| formula | symmetry | case | method | remark | result |
|---|---|---|---|---|---|
| Ta2S2O11 | P1 | neutral O vacancy, O-rich | ML-r²SCAN | - | defect formation energy 2.2 eV |
| Sr$_2$InTaN$_4$ | Pmn2$_1$ | - | ML-r²SCAN | - | effective mass of holes 1.9 mₑ |
| Tl$_4$CaTeSe$_2$ | P$\bar{3}$1c | - | ML-r²SCAN+rVV10 | - | estimated band gap 0.6 eV |
| Ca$_2$PdP | Amm2 | - | ML-r²SCAN | - | estimated band gap 0.0 eV |
| BaSnO$_3$–NaSb$_{0.25}$Nb$_{0.75}$O$_3$ heterointerface grown on Ba$_{0.5}$Pb$_{0.5}$TiO$_3$(001) | - | - | an ML model of a dielectric-dependent hybrid+SOC | this method failed a lab check | ΔE$_v$ (BaSnO$_3$ relative to NaNb$_{0.75}$Sb$_{0.25}$O$_3$) -0.4 eV |
| a-S$_{39}$Se$_{61}$ | - | - | an ML model of a learned potential | - | density ρ 3.3 g/cc |
| BaSr2FeO4H | I4/mcm | Si on Fe's site, in the growth that favours it most | ML-r²SCAN with HSE06 band edges | further charges may be stable | formation energy for E$_F$ in the middle of the band gap 0.6 eV |
| Ge2H2AgN7O4 | #19 | - | ML-r²SCAN+rVV10 | - | effective mass of electrons 1.6 mₑ |
| Nb$_5$WCo$_2$ | R$\bar{3}$m | (10$\bar{1}$7) surface plane | ML-r²SCAN | - | electron work function 4.0 eV |
| Pm-3m RbAu(110) on Fm-3m TbN(100) | - | - | ML-r²SCAN+rVV10 with HSE06 band edges | 4f levels left out | ΔE$_v$ (RbAu relative to TbN) 0.2 eV |
| AlP(110) covered by PtSn$_2$ | - | - | ML-r²SCAN | - | interface energy per unit area 0.9 J m-2 |
| Hf | P63/mmc | dilute Ge solute | ML-r²SCAN | - | enthalpy of solution from the pure element -0.6 eV |